Values estimated by a neural network for real and hypothetical materials (not simulated directly).

## cubic Ta₆RhSn in Pm3̄, cubic
ML-r2SCAN meta-GGA results
predicted energy band gap: 0.00 eV

## crystalline Ga₃HfN₄/amorphous ZrO₂ interface
ML-r2SCAN meta-GGA results
remark: a learned potential made the glass
work of separation W_sep without relaxation: 2.21 J m-2

## hexagonal Al₆GaAuS₉ in P6₃cm, hexagonal
ML-r2SCAN meta-GGA results
remark: without LO-TO splitting
highest-frequency Γ mode without LO–TO splitting: 516 cm⁻¹

## (101̄1) trigonal SrCd₂As₂ surface in P3̄m1, trigonal
ML-r2SCAN meta-GGA results
E_vac − E_VBM: 3.97 eV

## (101̄0) hexagonal LaAgSn surface in P6₃mc, hexagonal
ML-r2SCAN meta-GGA results
vacuum work function: 2.80 eV

## (112̄2) hexagonal V₃Se₄S₂ surface in P6̄m2, hexagonal
ML-r²SCAN+D4 results
specific surface energy: 0.70 J m-2

## monoclinic Sr₄GeN₄ in P2₁/c, monoclinic, at 300 K
ML-r2SCAN meta-GGA results
lattice contribution to thermal conductivity in the isotopically pure limit: 2.05 W/m·K

## melt-quenched amorphous Si$_{55}$H$_{14}$C$_{18}$N$_{13}$ (density 2.523 g/cm³)
ML-r2SCAN meta-GGA results
remark: a learned potential made the glass
static relative permittivity εr: 13.0

## VZn₃ on top of diamond(111)
ML-r²SCAN with HSE06 band edges results
remark: this method failed a lab check
n-type SBH: 4.12 eV

## orthorhombic Nb₆Ga₂Ni₃GeO₂₃ in Pbcn, orthorhombic, O vacancy diffusion, ion charge: -2, path: the easiest
ML-r²SCAN+U on a learned potential's paths results
migration barrier: 1.00 eV

## hexagonal NbNi₇ in P6̄m2, hexagonal
ML-r2SCAN meta-GGA results
bulk modulus: 220 GPa

## Co21Pd6Al23Zn4 in P-43m, neutral Co vacancy, Co-rich
ML-r2SCAN meta-GGA results
formation energy E_f: 0.18 eV